Machine-learning estimates, not calculations

SiC, vacancy-assisted Zr on Si sites (with V_Si), q = +1, 4H / surrogate r2SCAN / migration barrier: 5.46 eV
LiTaO3 (R3c), interstitial Mn diffusion, rhombohedral, charge 0 / ML-predicted r2SCAN / migration barrier: 0.88 eV
C, Cl substituting C and migrating via a C vacancy in charge state +1, diamond-cubic / estimated r2SCAN / activation energy for migration: 7.18 eV
ZnS (F-43m), Ta interstitial with charge +3, zinc-blende / ML-HSE06 / hopping barrier for long-range diffusion: 1.41 eV
α-Al2O3, Si on the O site paired with a O vacancy in the -2 charge state / ML-r2SCAN / hopping barrier for long-range diffusion: 4.95 eV
SiO2 (P3221), interstitial N with charge +3, α-quartz / ML-predicted r2SCAN / activation energy for migration: 1.28 eV
SrTiO3 (I4/mcm), migration of interstitial tantalum, tetragonal, charge +3 / ML-predicted r2SCAN / long-range migration barrier: 2.39 eV
GaSb (F-43m), Na hopping via vacancies, zinc-blende, on Ga's site, paired with a vacancy of Ga, charge +1 / estimated r2SCAN / migration barrier: 1.65 eV
CaF2 (Fm-3m), Co_int carrying total charge +3, fluorite-type / estimated r2SCAN / migration enthalpy: 2.41 eV
WS2, Ge_int in charge state 0, bulk 2H / estimated r2SCAN / migration barrier: 1.09 eV
BAs (F-43m), Si migration by the interstitial mechanism, zinc-blende, charge 0 / surrogate HSE06 / kinetic barrier to long-range diffusion: 1.22 eV
rutile SnO2, interstitially diffusing Cr, q = +2 / ML-estimated r2SCAN / kinetic barrier to long-range diffusion: 1.01 eV